{"formula": "RbDySeO", "sg": "I-4", "case": "at T = 300 K", "xc": "ML-r2SCAN+rVV10", "lattice contribution to the thermal conductivity [W m-1 K-1]": 2.07}
{"formula": "Sc2Tl4FeC3N8", "sg": "Cm", "case": "at T = 300 K", "xc": "ML-DFT-r2SCAN", "lattice contribution to the thermal conductivity [W m-1 K-1]": 0.98}
{"formula": "NiCu3O4 (nickel copper oxide)", "sg": "Pm-3n", "case": "at T = 300 K", "xc": "ML-DFT-r2SCAN", "lattice contribution to the thermal conductivity [W m-1 K-1]": 25.5}
{"formula": "Li3InO3 (lithium indium oxide)", "sg": "P21/c", "case": "at T = 300 K", "xc": "ML-DFT-r2SCAN", "lattice contribution to the thermal conductivity [W m-1 K-1]": 4.8}
{"formula": "Ba3BeO4 (barium beryllium oxide)", "sg": "R-3c", "case": "at T = 300 K", "xc": "ML-DFT-r2SCAN", "lattice contribution to the thermal conductivity [W m-1 K-1]": 1.59}
{"formula": "GeTa(PO4)3", "sg": "R3c", "case": "at T = 300 K", "xc": "ML-DFT-r2SCAN", "lattice contribution to the thermal conductivity [W m-1 K-1]": 1.75}
{"formula": "Ca12Hf9Nb2Sn3O41", "sg": "P21/m", "case": "at T = 300 K", "xc": "ML-DFT-r2SCAN", "lattice contribution to the thermal conductivity [W m-1 K-1]": 3.39}
{"formula": "CaFe2OS2", "sg": "Pmmn", "case": "at T = 300 K", "xc": "ML-DFT-r2SCAN", "lattice contribution to the thermal conductivity [W m-1 K-1]": 4.8}
{"formula": "RbSrCdSn2Te5Au", "sg": "P-1", "case": "at T = 300 K", "xc": "ML-r2SCAN+rVV10", "lattice contribution to the thermal conductivity [W m-1 K-1]": 0.41}
{"formula": "Cd2PtTiO6", "sg": "P21/c", "case": "at 300 K", "xc": "ML-DFT-r2SCAN", "lattice contribution to the thermal conductivity [W m-1 K-1]": 4.3}
{"formula": "HfBe3CdO6 (hafnium beryllium cadmium oxide)", "sg": "Ama2", "case": "at T = 300 K", "xc": "ML-DFT-r2SCAN", "lattice contribution to the thermal conductivity [W m-1 K-1]": 7.6}
{"formula": "Ga4TiO8 (gallium titanium oxide)", "sg": "C2/m", "case": "at T = 300 K", "xc": "ML-DFT-r2SCAN", "lattice contribution to the thermal conductivity [W m-1 K-1]": 9.3}